Crystal & Method & Remark & Valence-band offset (first layer minus the second layer) [eV] \\
\hline
Ba0.5Pb0.5SnO3/BiScO3 interface, pseudomorphic on BiAl0.25Sc0.75O3(001) & an ML model of a dielectric-dependent hybrid with spin–orbit coupling & this method failed a lab check & -0.79 \\
KTaO3/Ba0.5Sr0.5TiO3 interface, pseudomorphic on SrTiO3(001) & an ML model of a dielectric-dependent hybrid with spin–orbit coupling & this method failed a lab check & -0.54 \\
KNbO3/Sr0.5Pb0.5TiO3 interface, pseudomorphic on Ba0.5Pb0.5TiO3(001) & an ML model of a dielectric-dependent hybrid with spin–orbit coupling & this method failed a lab check & -0.94 \\
β-Al0.5Ga1.5O3/β-Al0.75In0.5Ga0.75O3 interface, pseudomorphic on β-Al1.5Ga0.5O3(−201) & an ML model of a dielectric-dependent hybrid with spin–orbit coupling & this method failed a lab check & -0.41 \\
Ca0.5Pb0.5ZrO3/Ba0.5Sr0.5Zr0.75Hf0.25O3 interface, pseudomorphic on PrScO3(001) & an ML model of a dielectric-dependent hybrid with spin–orbit coupling & this method failed a lab check & 1.54 \\
NaSbO3/CaSnO3 on PbZr0.25Ti0.75O3(001) & an ML model of a dielectric-dependent hybrid with spin–orbit coupling & this method failed a lab check & 0.07 \\
β-Al1.25In0.5Ga0.25O3/β-Al0.75Ga1.25O3 on β-In0.25Ga1.75O3(−201) & an ML model of a dielectric-dependent hybrid with spin–orbit coupling & this method failed a lab check & 0.08 \\
β-Al0.75Ga1.25O3/β-Al0.5In0.25Ga1.25O3 interface, pseudomorphic on β-Ga2O3(010) & an ML model of a dielectric-dependent hybrid with spin–orbit coupling & this method failed a lab check & -0.08 \\
BaTiO3/PbHfO3 interface, pseudomorphic on LaScO3(001) & an ML model of a dielectric-dependent hybrid with spin–orbit coupling & this method failed a lab check & -0.48 \\
β-Al0.25In0.25Ga1.5O3/β-AlGaO3 interface, pseudomorphic on β-In0.25Ga1.75O3(010) & an ML model of a dielectric-dependent hybrid with spin–orbit coupling & this method failed a lab check & 0.00 \\
PbHfO3/AgNbO3 interface, pseudomorphic on Ba0.5Sr0.5TiO3(001) & an ML model of a dielectric-dependent hybrid with spin–orbit coupling & this method failed a lab check & 0.01 \\
β-Al1.25In0.25Ga0.5O3/β-Al1.25Ga0.75O3 interface, pseudomorphic on β-Al1.5Ga0.5O3(010) & an ML model of a dielectric-dependent hybrid with spin–orbit coupling & this method failed a lab check & -0.04 \\